ML estimates for real and hypothetical materials:

ReK<sub>2</sub>F<sub>7</sub> (C2/c, #15) | ML-DFT (r2SCAN) | predicted bandgap: 2.15 eV
Sn<sub>3</sub>Cu<sub>12</sub>Nb (P4/mmm, #123) | ML-DFT (r2SCAN) | predicted bandgap: 0.00 eV
Cr<sub>2</sub>Ag<sub>2</sub>GeS<sub>6</sub> (C2/m, #12) | ML-DFT (r2SCAN) | predicted bandgap: 1.60 eV
Pd<sub>4</sub>Ge (P4/nbm, #125) | ML-DFT (r2SCAN) | predicted bandgap: 0.00 eV
ULiBrF<sub>4</sub> (C2/m, #12) | ML-r2SCAN+U | predicted bandgap: 1.72 eV
CdZnTi2O6 (R3) | ML-DFT (r2SCAN) | predicted bandgap: 3.39 eV
Mg4In5Ni (P3) | ML-DFT (r2SCAN) | predicted bandgap: 0.00 eV
AlLiFr<sub>2</sub>P<sub>2</sub> (Cc, #9) | ML-r2SCAN+rVV10 | predicted bandgap: 1.52 eV
Ca3ScCo8Si8 (R-3) | ML-DFT (r2SCAN) | predicted bandgap: 0.00 eV
GaRhTa<sub>2</sub> (R3m, #160) | ML-DFT (PBEsol) | predicted bandgap: 0.00 eV
La₂GaSb₈AuN₂ (#6) | ML-r2SCAN+rVV10 | predicted bandgap: 0.00 eV
K<sub>3</sub>OI (Pnma, #62) | ML-DFT (r2SCAN) | predicted bandgap: 1.67 eV
Mg<sub>2</sub>S (P6<sub>3</sub>/mmc, #194) | ML-DFT (r2SCAN) | predicted bandgap: 0.00 eV
IrRh<sub>9</sub>Mg<sub>2</sub> (P4/mmm, #123) | ML-DFT (r2SCAN) | predicted bandgap: 0.00 eV
sodium stannate (Cmmm, #65) | ML-DFT (r2SCAN) | predicted bandgap: 3.02 eV
Pd<sub>4</sub>La<sub>3</sub>Si<sub>4</sub> (Immm, #71) | ML-DFT (r2SCAN) | predicted bandgap: 0.00 eV
NaCsSeO<sub>3</sub> (P-3m1, #164) | ML-DFT (r2SCAN) | predicted bandgap: 4.74 eV
LaMg<sub>2</sub>SiAl (P6/mmm, #191) | ML-DFT (r2SCAN) | predicted bandgap: 0.00 eV
Pt4SnSb (C2/m) | ML-DFT (r2SCAN) | predicted bandgap: 0.00 eV
Ga8Te3S5 (R3m) | ML-DFT (r2SCAN) | predicted bandgap: 1.12 eV
GaNiLa<sub>2</sub>O<sub>6</sub> (P2<sub>1</sub>/c, #14) | ML-DFT (PBEsol) | predicted bandgap: 0.00 eV
Au<sub>8</sub>Cu<sub>2</sub>Sr (C2/m, #12) | ML-DFT (r2SCAN) | predicted bandgap: 0.00 eV
IrFeMgO<sub>4</sub> (Imma, #74) | ML-r2SCAN+U | predicted bandgap: 0.47 eV
ordered Ba<sub>0.5</sub>Sr<sub>0.5</sub>Sb<sub>0.5</sub>As<sub>2</sub>P<sub>0.5</sub> (P2<sub>1</sub>/m, #11) | ML-DFT (r2SCAN) | predicted bandgap: 0.00 eV